# Machine-learning estimates for materials that may not exist

Calculations on O7 Rb2 Si3 [P63/mmc] with ML-r2SCAN meta-GGA yield a birefringence of 0.01.
Calculations on Ba2 Hf3 La2 Mg1 O12 [P1] with ML-HSE06 hybrid DFT yield a birefringence of 0.02.